Neural-network predictions.

Formula; Method; Remark; Effective gate work function φm,eff [eV]
crystalline W3MoC4/a-Al2O3 stack, with 7 O/nm² at the interface; ML-DFT-r2SCAN; "a learned potential made the glass; this method failed a lab check"; 4.92
crystalline Hf3ScN4/a-Al2O3 stack, with 2 O/nm² at the interface; ML-DFT-r2SCAN; "a learned potential made the glass; this method failed a lab check"; 3.62
CdTa/a-SiO2 stack; ML-DFT-r2SCAN; "a learned potential made the glass; this method failed a lab check"; 3.78
crystalline RuC/a-Al2O3 stack; ML-DFT-r2SCAN; "a learned potential made the glass; this method failed a lab check"; 4.44
Nb3Si/a-SiO2 stack; ML-DFT-r2SCAN; "a learned potential made the glass; this method failed a lab check"; 4.04
largely disordered Mg/a-Al2O3 stack; ML-DFT-r2SCAN; "a learned potential made the glass; this method failed a lab check"; 3.30
CuSi3/a-Al2O3 stack; ML-DFT-r2SCAN; "a learned potential made the glass; this method failed a lab check"; 4.05
crystalline W3Al/a-Al2O3 stack, with 4.5 O/nm² at the interface; ML-DFT-r2SCAN; "a learned potential made the glass; this method failed a lab check"; 4.42
Ir3Sc/a-Al2O3 stack, with 4.5 O/nm² at the interface; ML-DFT-r2SCAN; "a learned potential made the glass; this method failed a lab check"; 4.76
ReSi/a-HfSiO4 stack; ML-DFT-r2SCAN; "a learned potential made the glass; this method failed a lab check"; 4.38
crystalline La3Ir/a-HfO2 stack, with 7 O/nm² at the interface; ML-DFT-r2SCAN; "a learned potential made the glass; this method failed a lab check"; 3.35
W3Be/a-HfSiO4 stack; ML-DFT-r2SCAN; "a learned potential made the glass; this method failed a lab check"; 4.19